Approximate values from a learned model for possibly hypothetical materials (not calculations)

ML-r²SCAN+rVV10 gives SrLaAgS3 (Cmcm) a shear modulus μ of 21 GPa. ML-r²SCAN+U predicts that triclinic Cu11Nb6O26 (P-1) has an electron band mass of 12 m_e. ML-r²SCAN+rVV10 with HSE06 band edges gives the magnesium (0001)–magnesium tungstate (010) (wolframite structure) interface an n-type Schottky barrier of 0.4 eV. ML-r²SCAN+rVV10 with HSE06 band edges gives R-3c lanthanum aluminate (01-12) covered by P-3m1 lanthanum oxysulfide (01-11) a ΔEv (La2O2S relative to LaAlO3) of 0.3 eV. ML-HSE06 gives Sb_Sn in orthorhombic CdSnAsP (I212121) (remark: further charges may be stable) a donor level (+/0) above Ev of 0.8 eV. ML-r²SCAN with HSE06 band edges predicts that a Hf3Rh5/aluminum antimonide (110) stack (remark: this method failed a lab check) has an n-type Schottky barrier of 0.9 eV. ML-r²SCAN+rVV10 predicts that monolayer SnS on ZrSiTe has an unrelaxed work of separation W_sep of 0.3 J m⁻². ML-r2SCAN predicts that a molybdenum disilicide/zinc selenide (001) stack has an interfacial energy σ of 2.1 J m⁻². ML-BEEF-vdW, on RPBE's structures gives the (100) surface plane of orthorhombic MoO3 (Pnma) an energy of adsorption Ead of hydrogen at the BEEF-vdW level of -0.4 eV. ML-r2SCAN gives the (10-1) surface plane of triclinic LaZr9O20 (P1) (from the bulk band edges) an E_vac − E_VBM of 5.8 eV. ML-r²SCAN+rVV10 predicts that triclinic LiSr2IBr2ClF (P-1) has a bulk modulus B of 22 GPa. ML-r2SCAN gives the (001) surface plane of tetragonal Ca8As2S5 (I4/mmm) a specific surface energy of 0.5 J m⁻². ML-r2SCAN predicts that a neutral Pt vacancy in ScNiPdPt (Pmmm) (Pt-rich) has a formation enthalpy of 2.6 eV. ML-r²SCAN+rVV10 predicts that the (010) surface plane of orthorhombic Mn3Pb7O20 (Cmmm) has an E_vac − E_VBM of 7.1 eV. ML-r²SCAN+rVV10 gives the lanthanum (001)–sodium oxide (111) (antifluorite structure) interface (remark: this method failed a lab check) a W_sep of 0.8 J m⁻². ML-r2SCAN predicts that paired B-on-Fe and Fe-on-B antisites in orthorhombic MoFe2B (Cmcm) (charge: 0) has an antisite pair formation energy (nearby sites) of 3.0 eV. ML-r²SCAN+U predicts that the (011) surface plane of monoclinic NiFe2F8 (P21/c) (from the bulk band edges) has an E_vac − E_VBM of 10.0 eV. ML-r2SCAN gives Ti4Ir5Ga (P4/mmm) a bulk modulus B of 242 GPa. ML-r2SCAN predicts that amorphous Si93Y7 oxynitride with 38% N (remark: a learned potential made the glass) has a predicted bandgap with tail states of 3.5 eV. ML-r2SCAN gives triclinic Ba4SnTeS4 (P1) an ion-clamped dielectric constant (r²SCAN) of 5.5. ML-r2SCAN gives orthorhombic Na2ZnH4 (Pnma) a static dielectric constant of 8. ML-r2SCAN predicts that non-crystalline Fe44Li48P8 (remark: a learned potential made the glass) has a density of 3.9 g/cm3. ML-RPBE gives the (010) surface plane of orthorhombic NiPdSn2 (Pmc21) a RPBE-calculated hydrogen adsorption energy ΔE_H* of -0.1 eV. ML-r2SCAN predicts that tetragonal Nd2Ni2In (P4/mbm) has an enthalpy of formation of -0.4 eV per atom. ML-r²SCAN on a learned potential's paths predicts that Va_Si migration in orthorhombic Ta3TiVSi10 (Fddd) (path: the easiest) has a barrier height for migration of 0.5 eV. ML-HSE06 gives tetragonal V4Fe3Co3As9 (P4/mmm) a predicted bandgap energy of 0.0 eV. ML-r²SCAN+rVV10 predicts that monoclinic C11H11BrN2O2 (P21) has a mh* of 8 m_e. ML-r²SCAN+rVV10 with HSE06 band edges gives the molybdenum (110)–TiO2-ended barium titanate (001) (cubic perovskite structure) interface an n-type Schottky barrier of 0.0 eV. ML-r2SCAN gives a Fe3Ge/germanium (110) stack an interfacial energy σ of 2.1 J m⁻². ML-HSE06 gives the (110) surface plane of orthorhombic Ba4PtTi2O10 (Cmce) (from the bulk band edges) an E_vac − E_VBM of 4.6 eV. ML-r²SCAN+U gives orthorhombic Sr2PuO4 (Pbam) a mh* of 9 m_e. ML-r2SCAN predicts that the (11-2) surface plane of monoclinic Pb2ScOsO6 (C2/m) has a specific surface energy of 1.0 J m⁻².